ruthenium(0001) on hafnium germanate (112) | ML-r2SCAN+rVV10 with HSE06 band edges | n-type Schottky barrier 2.85 eV
Tl(0001) on ZnO(10−10) (wurtzite structure) | ML-r2SCAN+rVV10 with HSE06 band edges | n-type Schottky barrier -0.03 eV
zinc(0001) on lanthanum indate (001) | ML-r2SCAN+rVV10 with HSE06 band edges | n-type Schottky barrier 1.38 eV
lithium(110) on tin dioxide (110) | ML-r2SCAN+rVV10 with HSE06 band edges | n-type Schottky barrier -0.63 eV
copper(111) on magnesium fluoride (110) | ML-r2SCAN+rVV10 with HSE06 band edges | n-type Schottky barrier 3.00 eV
indium(101) on yttrium oxide (110) | ML-r2SCAN+rVV10 with HSE06 band edges | n-type Schottky barrier 1.92 eV
AgMg(110) on potassium bromide (110) | ML-r2SCAN+rVV10 with HSE06 band edges | n-type Schottky barrier 1.82 eV
vanadium(110) on rutile-structured silica(110) | ML-r2SCAN+rVV10 with HSE06 band edges | n-type Schottky barrier 3.48 eV
gallium(010) on ceria(111) | ML-r2SCAN+rVV10 with HSE06 band edges | n-type Schottky barrier 0.76 eV
Cu3Au(111) on lead(II) oxide (001) | ML-r2SCAN+rVV10 with HSE06 band edges | n-type Schottky barrier 0.78 eV
aluminum(111) on lanthanum scandate (001) | ML-r2SCAN+rVV10 with HSE06 band edges | n-type Schottky barrier 1.71 eV
platinum(001) on La-terminated lanthanum oxyorthosilicate (010) | ML-r2SCAN+rVV10 with HSE06 band edges | n-type Schottky barrier 3.33 eV
titanium(0001) on calcium titanate (001) | ML-r2SCAN+rVV10 with HSE06 band edges | n-type Schottky barrier -0.03 eV
nickel(111) on sodium fluoride (001) | ML-r2SCAN+rVV10 with HSE06 band edges | n-type Schottky barrier 4.02 eV
lithium(110) on barium fluoride (110) | ML-r2SCAN+rVV10 with HSE06 band edges | n-type Schottky barrier 1.56 eV
rhodium(001) on lithium fluoride (001) | ML-r2SCAN+rVV10 with HSE06 band edges | n-type Schottky barrier 6.41 eV
CuPd(110) on lithium tantalate (11−20) | ML-r2SCAN+rVV10 with HSE06 band edges | n-type Schottky barrier 1.70 eV
tin(100) on yttrium oxide (110) | ML-r2SCAN+rVV10 with HSE06 band edges | n-type Schottky barrier 2.09 eV
antimony(0001) on sodium chloride (110) | ML-r2SCAN+rVV10 with HSE06 band edges | n-type Schottky barrier 3.39 eV
antimony(0001) on lithium phosphate (110) | ML-r2SCAN+rVV10 with HSE06 band edges | n-type Schottky barrier 5.33 eV
Na(110) on KMgF3(110) (cubic perovskite structure) | ML-r2SCAN+rVV10 with HSE06 band edges | n-type Schottky barrier 1.96 eV
yttrium(0001) on niobium pentoxide (111) | ML-r2SCAN+rVV10 with HSE06 band edges | n-type Schottky barrier 0.31 eV
Tl(0001) on Nb2O5(111) (B-type pentoxide structure) | ML-r2SCAN+rVV10 with HSE06 band edges | n-type Schottky barrier 0.50 eV
CuZn(110) on yttrium tantalate (010) | ML-r2SCAN+rVV10 with HSE06 band edges | n-type Schottky barrier 1.19 eV